Surrogate-model predictions

crystal  functional  remark  work of separation [J/m2]
ZnCN2(110) with an In2Si2O7(110) overlayer  ML-predicted r2SCAN+rVV10  -  0.95
Ta3Al2C(110) with a TaSe3(10-2) overlayer  ML-predicted r2SCAN+rVV10  -  1.87
RuAl(110) in contact with PtCoO2(01−12)  ML-predicted r2SCAN+rVV10  this method has passed no lab check, and failed one on pairs that react  3
Y4C5(010) with a NbRu(110) overlayer  ML-predicted r2SCAN+rVV10  -  3.92
CdTe(110) with an YRh2(110) overlayer  ML-predicted r2SCAN+rVV10  this method failed a lab check: work of separation  1.8
hexagonal MoS2(0001) with a TaRu(110) overlayer  ML-predicted r2SCAN+rVV10  this method failed a lab check: work of separation  1.78
Fd-3m LaRh2(100) on I4/mmm In(110)  ML-predicted r2SCAN+rVV10  -  2.64
KErS2(0001) with a PtAl(111) overlayer  ML-predicted r2SCAN+rVV10  this method failed a lab check: work of separation  0.53
Cu3Ge(001) with an YGa2(10-11) overlayer  ML-predicted r2SCAN+rVV10  -  2.23
UO3(110) with a CaCd2Sb2(0001) overlayer  ML-predicted r2SCAN+rVV10  -  0.56
Tc(0001) with a Pt2Ge3(100) overlayer  ML-predicted r2SCAN+rVV10  -  3.32
SnWO4(010) with a CuAu3(111) overlayer  ML-predicted r2SCAN+rVV10  this method failed a lab check: work of separation  0.83
BaAgSb(10-12) with a MoP2(010) overlayer  ML-predicted r2SCAN+rVV10  this method failed a lab check: work of separation  1.18
Sr(001) in contact with YAlO3(001)  ML-predicted r2SCAN+rVV10  this method failed a lab check: a work of adhesion's change between two substrates  0.86
AlSb(110) with a cubic HfO2(110) overlayer  ML-predicted r2SCAN+rVV10  -  1.35
MgCN2(01-12) with a HfC(100) overlayer  ML-predicted r2SCAN+rVV10  this method failed a lab check: work of separation  1.21